Estimates, from a fitted model

Columns: ML-estimated formation enthalpy [eV/at.]; ML-estimated Debye temperature [K]; ML-estimated shear modulus [GPa]; ML-estimated melting temperature T_m [K]
Ru₅Si₃ is -0.48, 430, 104, 2000
Ti₃Au₄ is -0.42, 270, 57, 1600
In₃Ni is -0.17, 240, 35.0, 820
Rb₂LiLaCl₆ is -2.46, 200, 10.1, 950
Ti₂Sn₆SO₁₄ is -2.15, 460, 66, 1500
As₂O₂(S₂O₅)(SO₃)₂ is -1.29, 240, 9.6, 420
KSn₂Cl₅ is -1.40, 170, 9.0, 560
PF₂ [#136] is -2.11, 200, 6.0, 290
Sc0.94V0.06F1.92 is -3.70, 450, 37.2, 1400
B₂₀Li₃ is -0.25, 1200, 153, 2000
Bi₂Co₁₅Au₂ is 0.10, 290, 58, 1300
HfWO₂ is -2.18, 360, 97, 2400
Na₃GaN₂ is -0.33, 430, 34.5, 1100
PH₄Al(CrO₄)₂ is -2.05, 650, 61, 1300
Mg₀.₈₉Fe₀.₁₁O is -2.89, 840, 113, 2300
SrB₂Bi₂O₇ is -2.23, 310, 34.1, 1300
GaCu₃P₂I₉Cl₆ is -0.56, 130, 6.2, 470
Li₂SiF₆ is -3.43, 470, 28.0, 730
Cs₀.₈₃Rb₁.₁₇ is -0.05, 48, 0.80, 320
SbAuF₈ is -1.76, 180, 10.2, 440
TmBr₃ is -2.16, 140, 8.9, 1200
SrSn3 is -0.49, 200, 19.5, 940
PrAgF₄ is -3.25, 280, 26.4, 1100
CePt₃ is -0.94, 230, 53, 1900